Predictions of a model fitted to DFT for possibly hypothetical materials (not calculations):

AlFe₃Sb₄O₁₆ (R3); ML-r2SCAN+U; vibrational free energy (298 K): 56 meV/atom